formula & space group & system & theory & diffusion energy barrier [eV] \\
\hline
Ti2Zn4Si2BN9 & P222 & Zn migration by the vacancy mechanism, charge: 2, path: the easiest & ML-HSE06 on a learned potential's paths & 1.1 \\
hexagonal ZrTi5Ir3 & P6_3/mcm & migration of the titanium interstitial, path: the easiest & ML-r2SCAN on a learned potential's paths & 0.5 \\
tetragonal Ca2SnGe2 & P4/mbm & calcium vacancy migration, path: the easiest & ML-r2SCAN on a learned potential's paths & 1.2 \\
Bi2Se3 & P63mc & Se migration by the vacancy mechanism, charge: -2, path: the easiest & ML-HSE06 on a learned potential's paths & 1.0 \\
triclinic copper(II) tantalate & P-1 & copper vacancy migration, ion charge: 2, path: the easiest & ML-HSE06 on a learned potential's paths & 1.5 \\
tetragonal sodium orthoantimonate & I-42m & sodium vacancy migration, path: the easiest & ML-r2SCAN on a learned potential's paths & 0.5 \\
orthorhombic Ba3Sn2O7 & Cmcm & migration of the barium interstitial, ion charge: 2, path: the easiest & ML-r2SCAN on a learned potential's paths & 1.0 \\
BaSr8 & Pmmm & Sr migration by the interstitial mechanism, path: the easiest & ML-r2SCAN on a learned potential's paths & 0.1 \\
monoclinic Cd2Ta6O15(TeO3)2 & C2/m & cadmium vacancy migration, ion charge: 2, path: the easiest & ML-r2SCAN on a learned potential's paths & 2.4 \\
triclinic Cu2Al2O5 & P-1 & aluminum vacancy migration, ion charge: 2, path: the easiest & ML-r2SCAN on a learned potential's paths & 1.4 \\
orthorhombic LaGa & Cmcm & migration of the gallium interstitial, path: the easiest & ML-r2SCAN on a learned potential's paths & 0.6 \\
monoclinic CaZn2MoO6 & C2/c & calcium vacancy migration, ion charge: 2, path: the easiest & ML-HSE06 on a learned potential's paths & 1.5 \\